{"compound": "YHS", "space_group": "P-6m2", "system": "interstitial hydrogen, in the growth environment that most promotes this defect", "method": "ML-r²SCAN+rVV10 with HSE06 band edges", "remark": "further charges may be stable", "defect formation energy at mid-gap [eV]": 1.43}